ML-r2SCAN predicts that trigonal SnRb₂F₆ (No. 164) (for T = 300 K) has a frequency at 90% cumulative lattice thermal conductivity of 213 cm^-1.
ML-r2SCAN predicts that hexagonal Yb₄OCl₆ (No. 186) (for T = 300 K) has a frequency at 90% cumulative lattice thermal conductivity of 98 cm^-1.
ML-r2SCAN predicts that tetragonal Al₇Sc₁₀La₉Se₁₈S₂₁ (No. 129) (for T = 300 K) has a frequency at 90% cumulative lattice thermal conductivity of 126 cm^-1.
ML-r2SCAN predicts that orthorhombic AlHgCsF₆ (No. 74) (for T = 300 K) has a frequency at 90% cumulative lattice thermal conductivity of 403 cm^-1.
ML-r2SCAN gives GdSi3N5 (P212121) (at 300 K) a frequency at 90% cumulative lattice thermal conductivity of 300 cm^-1.
ML-r²SCAN+rVV10 predicts that NaInGeSe4 (Pnma) (at 300 K) has a frequency at 90% cumulative lattice thermal conductivity of 72 cm^-1.
ML-r2SCAN gives orthorhombic CrMgO₄ (No. 63) (for T = 300 K) a frequency at 90% cumulative lattice thermal conductivity of 225 cm^-1.
ML-r2SCAN predicts that triclinic WMgO₄ (No. 2) (for T = 300 K) has a frequency at 90% cumulative lattice thermal conductivity of 202 cm^-1.